Machine-learning estimates

PbTi0.5Zr0.5O3/SrSnO3 on a (001) K0.5Ag0.5TaO3 substrate
functional: an ML model of a dielectric-dependent hybrid + SOC
remark: this method failed a lab check
band offset VBM(PbZr0.5Ti0.5O3) − VBM(SrSnO3): 1.7 eV

KTaO3/CaZrO3 on a (001) SmScO3 substrate
functional: an ML model of a dielectric-dependent hybrid + SOC
remark: this method failed a lab check
band offset VBM(KTaO3) − VBM(CaZrO3): 0.3 eV

K0.5Ag0.5NbO3/SrTi0.75Ge0.25O3 on PbTiO3(001)
functional: an ML model of a dielectric-dependent hybrid + SOC
remark: this method failed a lab check
band offset VBM(K0.5Ag0.5NbO3) − VBM(SrTi0.75Ge0.25O3): 0.2 eV

KSb0.75Nb0.25O3/Pb0.5Ba0.5TiO3 on a (001) KNbO3 substrate
functional: an ML model of a dielectric-dependent hybrid + SOC
remark: this method failed a lab check
band offset VBM(KNb0.25Sb0.75O3) − VBM(Ba0.5Pb0.5TiO3): -1.3 eV

β-Ga0.75Al1.25O3/β-Al1.5In0.25Ga0.25O3 on a (010) β-Al0.25In0.25Ga1.5O3 substrate
functional: an ML model of a dielectric-dependent hybrid + SOC
remark: this method failed a lab check
band offset VBM(β-Al1.25Ga0.75O3) − VBM(β-Al1.5In0.25Ga0.25O3): 0.1 eV

CaSnO3/PbTi0.5Hf0.5O3 on a (001) LaGaO3 substrate
functional: an ML model of a dielectric-dependent hybrid + SOC
remark: this method failed a lab check
band offset VBM(CaSnO3) − VBM(PbHf0.5Ti0.5O3): -1.8 eV

KSb0.75Ta0.25O3/PbTi0.25Hf0.75O3 on a (001) KTaO3 substrate
functional: an ML model of a dielectric-dependent hybrid + SOC
remark: this method failed a lab check
band offset VBM(KTa0.25Sb0.75O3) − VBM(PbHf0.75Ti0.25O3): -1.5 eV

Pb0.5Ba0.5HfO3/BaGe0.25Zr0.75O3 on a (001) KTaO3 substrate
functional: an ML model of a dielectric-dependent hybrid + SOC
remark: this method failed a lab check
band offset VBM(Ba0.5Pb0.5HfO3) − VBM(BaZr0.75Ge0.25O3): 0.8 eV

BaZrO3/CaSn0.75Hf0.25O3 on a (001) LaInO3 substrate
functional: an ML model of a dielectric-dependent hybrid + SOC
remark: this method failed a lab check
band offset VBM(BaZrO3) − VBM(CaHf0.25Sn0.75O3): 0.2 eV

β-Al0.75Ga1.25O3/β-Al1.25In0.5Ga0.25O3 on β-Al0.25Ga1.75O3(001)
functional: an ML model of a dielectric-dependent hybrid + SOC
remark: this method failed a lab check
band offset VBM(β-Al0.75Ga1.25O3) − VBM(β-Al1.25In0.5Ga0.25O3): 0.0 eV

Ag0.5K0.5NbO3/BaTiO3 on a (001) Ca0.5Pb0.5HfO3 substrate
functional: an ML model of a dielectric-dependent hybrid + SOC
remark: this method failed a lab check
band offset VBM(K0.5Ag0.5NbO3) − VBM(BaTiO3): 0.1 eV

BiSc0.5Al0.5O3/CaTi0.75Sn0.25O3 on a (001) NdScO3 substrate
functional: an ML model of a dielectric-dependent hybrid + SOC
remark: this method failed a lab check
band offset VBM(BiAl0.5Sc0.5O3) − VBM(CaSn0.25Ti0.75O3): 0.8 eV

Pb0.5Ca0.5ZrO3/Sr0.5Ba0.5TiO3 on a (001) BiScO3 substrate
functional: an ML model of a dielectric-dependent hybrid + SOC
remark: this method failed a lab check
band offset VBM(Ca0.5Pb0.5ZrO3) − VBM(Ba0.5Sr0.5TiO3): 0.7 eV

PbTiO3/Ca0.5Sr0.5ZrO3 on a (001) BiGa0.75In0.25O3 substrate
functional: an ML model of a dielectric-dependent hybrid + SOC
remark: this method failed a lab check
band offset VBM(PbTiO3) − VBM(Sr0.5Ca0.5ZrO3): 1.6 eV

β-Ga1.75Al0.25O3/β-Al1.25In0.5Sc0.25O3 on a (−201) β-Ga2O3 substrate
functional: an ML model of a dielectric-dependent hybrid + SOC
remark: this method failed a lab check
band offset VBM(β-Al0.25Ga1.75O3) − VBM(β-Al1.25In0.5Sc0.25O3): 0.0 eV

KSb0.5Ta0.5O3/KSb0.75Nb0.25O3 on a (001) SrTiO3 substrate
functional: an ML model of a dielectric-dependent hybrid + SOC
remark: this method failed a lab check
band offset VBM(KTa0.5Sb0.5O3) − VBM(KNb0.25Sb0.75O3): -0.1 eV

β-AlGaO3/β-Ga2O3 on β-Al0.25Ga1.75O3(−201)
functional: an ML model of a dielectric-dependent hybrid + SOC
remark: this method failed a lab check
band offset VBM(β-AlGaO3) − VBM(β-Ga2O3): -0.2 eV

NaSbO3/BaTiO3 on LaGaO3(001)
functional: an ML model of a dielectric-dependent hybrid + SOC
remark: this method failed a lab check
band offset VBM(NaSbO3) − VBM(BaTiO3): -1.2 eV

β-AlGaO3/β-Ga1.25Al0.75O3 on a (010) β-Al0.75In0.5Ga0.75O3 substrate
functional: an ML model of a dielectric-dependent hybrid + SOC
remark: this method failed a lab check
band offset VBM(β-AlGaO3) − VBM(β-Al0.75Ga1.25O3): 0.0 eV

NaNbO3/SrSnO3 on a (001) SrTiO3 substrate
functional: an ML model of a dielectric-dependent hybrid + SOC
remark: this method failed a lab check
band offset VBM(NaNbO3) − VBM(SrSnO3): 0.6 eV

Bi0.5La0.5InO3/BaZrO3 on a (001) PrScO3 substrate
functional: an ML model of a dielectric-dependent hybrid + SOC
remark: this method failed a lab check
band offset VBM(La0.5Bi0.5InO3) − VBM(BaZrO3): 1.1 eV

AgTaO3/Ca0.5Ba0.5ZrO3 on a (001) BaSnO3 substrate
functional: an ML model of a dielectric-dependent hybrid + SOC
remark: this method failed a lab check
band offset VBM(AgTaO3) − VBM(Ba0.5Ca0.5ZrO3): 0.9 eV

SrSnO3/SrHfO3 on a (001) Sr0.5Pb0.5SnO3 substrate
functional: an ML model of a dielectric-dependent hybrid + SOC
remark: this method failed a lab check
band offset VBM(SrSnO3) − VBM(SrHfO3): -0.1 eV

PbSnO3/SrTi0.25Hf0.75O3 on a (001) YScO3 substrate
functional: an ML model of a dielectric-dependent hybrid + SOC
remark: this method failed a lab check
band offset VBM(PbSnO3) − VBM(SrHf0.75Ti0.25O3): 0.8 eV